Surrogate-model predictions:

When the LaPt5/H-terminated diamond(001) metal-semiconductor junction is calculated with ML-r2SCAN with HSE06 band edges (remark: this method failed a lab check), the electron Schottky barrier is 4.17 eV. When Zn on Ga's site in YGaTe3 [Ama2] is calculated with ML-r2SCAN with HSE06 band edges (remark: further charges may be stable), the acceptor level (0/1-) above Ev is 0.05 eV. We ran ML-HSE06 on vanadium-site P (P_V) in V18Ag7O48 [P1, No. 1] (remark: further charges may be stable) and found that its acceptor level (0/1-) above Ev is 1.04 eV. We ran ML-r2SCAN on the (210) surface of Nd4GaSbS9 [Aea2] (remark: 4f levels left out) and found that its VBM depth below vacuum is 5.53 eV. We ran ML-RPBE on the (100) surface of Co3B2 [Pmn21] and found that its COOH adsorption energy using the revised PBE functional of Hammer, Hansen and Nørskov is -0.98 eV. We ran ML-r2SCAN+rVV10 on GaS2 [P1] (at 300 K) and found that its isotopically pure lattice thermal conductivity is 7.0 W m-1 K-1. We ran ML-HSE06 + SOC on the junction between Cd0.8125Zn0.1875Te and MgTe on CdSe0.5Te0.5(001) (remark: this method failed a lab check) and found that its conduction band step from Zn0.1875Cd0.8125Te to MgTe is 0.94 eV. When the junction between Zn0.375Hg0.625Se and Cd0.375Mg0.625S0.0625Se0.9375 on GaSb(001) is calculated with ML-HSE06 + SOC (remark: this method failed a lab check), the valence band step from Cd0.375Mg0.625S0.0625Se0.9375 to Hg0.625Zn0.375Se is 0.78 eV. When Rh on Sr's site in Sr2RhPaO6 [I4/m] is calculated with ML-HSE06 (remark: further charges may be stable), the donor level (1+/0) above Ev is 0.90 eV. When O-site C (C_O) in GaAgO2 [R-3m, No. 166] is calculated with ML-r2SCAN with HSE06 band edges (remark: further charges may be stable), the donor level (1+/0) above Ev is 0.71 eV. When Zr vacancy migration in Zr2Se3 [C2/m, No. 12] (path: the easiest) is calculated with ML-r2SCAN on a learned potential's paths, the Em is 1.55 eV. When Cr3Sn8SeS3 [I4/mmm] is calculated with ML-r2SCAN+rVV10, the predicted VBM–CBM gap is 0.00 eV. When Y2CS [P6_3/mmc, No. 194] is calculated with ML-r2SCAN+rVV10, the mh is 0.50 m₀. We ran ML-r2SCAN+rVV10 on Ca5C6Ti4Te18 [C2/m, No. 12] and found that its predicted VBM–CBM gap is 0.03 eV. When BiAgO2 [C2/m, No. 12] is calculated with ML-r2SCAN, the high-frequency dielectric constant is 5.72. We ran ML-r2SCAN+rVV10 on C7H4OHg2 [P2_1, No. 4] and found that its mh is 1.99 m₀.